Surrogate-model predictions

Formula	Theory	Remark	Ideal work of separation (W_sep) [J/m2]
Pnma Cr3C(001) on Pnma Sr2Sn(101)	ML-estimated r2SCAN+rVV10	this method failed a lab check: work of separation	2.6
cubic ScPdSb(110) on a cubic CdTe(110) substrate	ML-estimated r2SCAN+rVV10	-	1.5